These calculated values have been blurred a little, so none is exact.

For LaGa2(0001)/rhombohedral Ga2O3(0001) (remark: this method failed a lab check: work of separation), the work of separation expected from approximate r2SCAN+rVV10 is 1.95 J/m².
Applied to CuAl2(101)/hexagonal Si3N4(10-10) (remark: this method failed a lab check: work of separation), approximate r2SCAN+rVV10 gives the work of separation as about 2.1 J/m².
The approximate r2SCAN+rVV10 value of the work of separation for P-6m2 LiPd(0001) on Ibam Ti6Ge5(110) is about 3.56 J/m².
Based on approximate r2SCAN+rVV10, the work of separation for NbAs2(20-1)/MoB(001) is estimated at 2.37 J/m².
If you need the work of separation for Cs2GeF6(111)/K2Pt(111), approximate r2SCAN+rVV10 gives about 0.15 J/m².
Approximate r2SCAN+rVV10 work of separation for the N-terminated TaN(0001) (tungsten carbide structure)/CuPd(110) interface: 2.26 J/m².
For reference, the approximate r2SCAN+rVV10 work of separation for a two-layer FeBr2 slab is 0.06 J/m².
Approximate r2SCAN+rVV10 predicts the work of separation for tetragonal BaTiO3(100)/SiC(110) (F-43m) to be 2.39 J/m².
Question: For SrTl(100)/As2Se3(010) (remark: this method failed a lab check: work of separation), what is the work of separation in approximate r2SCAN+rVV10? Answer: 2.65 J/m².
Here the work of separation for Pd3Te2(010)/YbHg(100) is given by approximate r2SCAN+rVV10 as about 2.22 J/m².
